CuFe2Nb2Ni (Cmmm, #65) by ML-r2SCAN meta-GGA -> absorptive part of the interband relative permittivity at 5 eV 9.8
MoTe7 (Fm-3m, #225) by ML-r2SCAN meta-GGA -> absorptive part of the interband relative permittivity at 5 eV 3.63
Al5Cr24 (I-43m, #217) by ML-r2SCAN meta-GGA -> absorptive part of the interband relative permittivity at 5 eV 10.7
Co7Rh3 (C2/m) by ML-r2SCAN meta-GGA -> absorptive part of the interband relative permittivity at 5 eV 5.26
Cu4Ni4Sr3 (I-43m, #217) by ML-r2SCAN meta-GGA -> absorptive part of the interband relative permittivity at 5 eV 4.21
MgFe3Ge8 (P4/mmm) by ML-r2SCAN meta-GGA -> absorptive part of the interband relative permittivity at 5 eV 13.0
Ni2Si4Y3 (C2/m, #12) by ML-r2SCAN meta-GGA -> absorptive part of the interband relative permittivity at 5 eV 9.5
AgAu7Sr2 (P-4m2, #115) by ML-r2SCAN meta-GGA -> absorptive part of the interband relative permittivity at 5 eV 4.98
In2SnTe3 (P21/m, #11) by ML-r2SCAN+rVV10 -> absorptive part of the interband relative permittivity at 5 eV 5.91
AlMn2RaSnZr4 (C2/m, #12) by ML-r2SCAN meta-GGA -> absorptive part of the interband relative permittivity at 5 eV 7.00
Sr2CaHoO6 (P4/mmm) by ML-r2SCAN meta-GGA -> absorptive part of the interband relative permittivity at 5 eV 0.573
La2YInC (P4/mmm) by ML-r2SCAN meta-GGA -> absorptive part of the interband relative permittivity at 5 eV 6.94
AlCoLa2Si3Ta4 (C222, #21) by ML-r2SCAN meta-GGA -> absorptive part of the interband relative permittivity at 5 eV 10.1
AlMg3Pb12 (P4/mmm, #123) by ML-r2SCAN meta-GGA -> absorptive part of the interband relative permittivity at 5 eV 2.40
RhSc2Si (F-43m, #216) by ML-r2SCAN meta-GGA -> absorptive part of the interband relative permittivity at 5 eV 10.9
Ag3AuCu9Pd2Y14 (P-4, #81) by ML-r2SCAN meta-GGA -> absorptive part of the interband relative permittivity at 5 eV 7.52
B2Rh7RuSi2 (C2/c, #15) by ML-r2SCAN meta-GGA -> absorptive part of the interband relative permittivity at 5 eV 8.8
Fe6MnTi3 (P4/mmm, #123) by ML-r2SCAN meta-GGA -> absorptive part of the interband relative permittivity at 5 eV 8.7
GaPt5Sc (P4/mmm, #123) by ML-r2SCAN meta-GGA -> absorptive part of the interband relative permittivity at 5 eV 8.24
Al3Ca2GeMo4 (P-4m2, #115) by ML-r2SCAN meta-GGA -> absorptive part of the interband relative permittivity at 5 eV 6.97
InPdPtY (R3, #146) by ML-r2SCAN meta-GGA -> absorptive part of the interband relative permittivity at 5 eV 7.39
AgBaSi3 (I4mm, #107) by ML-r2SCAN meta-GGA -> absorptive part of the interband relative permittivity at 5 eV 6.56
Nb7Pb2Pt8Ta7 (C2/c, #15) by ML-r2SCAN meta-GGA -> absorptive part of the interband relative permittivity at 5 eV 12.8
FeIn2Ni3Pt2Rh (Amm2, #38) by ML-r2SCAN meta-GGA -> absorptive part of the interband relative permittivity at 5 eV 6.98